Within ML-r2SCAN, V2CrTl [Fm-3m, no. 225] is found to have a predicted band-gap energy of 0.00 eV. Within ML-r2SCAN, a solid solution of zinc in rhodium at a temperature of 850 K is found to have a GB segregation free energy of -0.24 eV. Within ML-r2SCAN+rVV10, a (0001)-oriented surface of SrMg5Sb4 [P-3m1, no. 164] is found to have an ionization energy of 4.20 eV. Gd3(BO3)2F3 [C2/c] was studied in ML-HSE06, where its predicted band-gap energy equals 7.03 eV. Within ML-r2SCAN+rVV10 with HSE06 band edges, Re on Cd's site in Cd4BeSe5 [I-4] (in the growth that favours it most) (remark: further charges may be stable) is found to have an E_form (EF at midgap) of 2.11 eV. Within ML-r2SCAN+rVV10, Pnma Co2Si(001) on F-43m GaAs(110) (remark: this method failed a lab check) is found to have a work of separation (WoS) of 2.14 J m⁻². bilayer HfGeS4 was studied in ML-r2SCAN+rVV10 (remark: this method failed a lab check), where its reversible work of separation per unit interface area equals 0.278 J m⁻². Within ML-r2SCAN, AuCuO2F [P4mm, no. 99] is found to have a shear modulus of 25.8 GPa.